Estimates, from a fitted model

# ML-estimated atomic volume [Å³]; ML-estimated bulk modulus B [gigapascals]; ML-estimated highest optical phonon frequency [cm-1]; ML-estimated thermal conductivity [W/(m K)]; ML-estimated formation enthalpy [eV/atom]
BaSmFe3AgF15 | 13.96, 57, 642, 1.45, -2.99
ErH5S2O8 | 10.70, 32.0, 2672, 1.29, -1.63
Be2TlAgO3F2 | 11.99, 100, 932, 2.93, -2.06
RuSi2AgO7 | 12.04, 95, 1091, 3.02, -2.03
Zr3Zn3N | 15.90, 147, 518, 4.61, -0.84
ErBa3 | 52.3, 12.2, 95.1, 4.22, 0.03
Ba3Hg20 | 25.7, 31.8, 121, 10.9, -0.27
Mg5N3H | 11.58, 103, 1050, 7.7, -0.84